Estimated by a model fitted to DFT

{"compound": "polar orthorhombic HfO2", "system": "S_i [0]", "method": "ML-r2SCAN", "migration enthalpy [eV]": 0.93}